Task: estimate the ML-r²SCAN result for HfIrPtV [F-43m, No. 216].
Answer: imaginary part of the interband dielectric function at 5 eV 12.9